Surrogate-model predictions (not first-principles results).

## Ga2GeO5 in Pnma, at 300 K
ML-DFT (r2SCAN) results
isotopically pure lattice thermal conductivity: 7 W/(m K)

## Td-WTe2/1L-Bi2Te3 contact
ML-r2SCAN+rVV10 results
unrelaxed work of separation: 0.2 J/m²

## CaOs electrode on a-ZrO2
ML-DFT (r2SCAN) results
remark: a learned potential made the glass; this method failed a lab check
effective work function: 3.6 eV

## BaIr2GaSi in P4/nmm
ML-DFT (r2SCAN) results
estimated band gap: 0.0 eV

## sodium trioxovanadate(V) (NaVO3) in P4/mcc
ML-DFT (r2SCAN) results
electron effective mass: 5 electron masses

## MgScVO4 in C2/m
ML-r2SCAN+U results
bulk modulus: 169 GPa

## Zn(0001)/1L-Sb2Te3 contact
ML-r2SCAN+rVV10 with HSE06 band edges results
remark: this method failed a lab check
electron barrier: -0.2 eV

## a-Te–Zn–Bi–O (24 at.% Te, 11.6 at.% Zn, 1.9 at.% Bi and 62.5 at.% O)
ML-r2SCAN+rVV10 results
remark: a learned potential made the glass
Young's modulus: 47 GPa